Predictions of a model fitted to DFT for real and hypothetical materials (not simulated directly).

BaO-terminated barium zirconate (001) with a cobalt aluminide (110) overlayer
functional: ML-r2SCAN+rVV10
remark: this method failed a lab check
ideal work of separation: 0.85 J/m²

Bi(0001) on Y2SiO5(−111) (X2 oxyorthosilicate structure)
functional: ML-r2SCAN+rVV10
remark: this method failed a lab check
ideal work of separation: 0.42 J/m²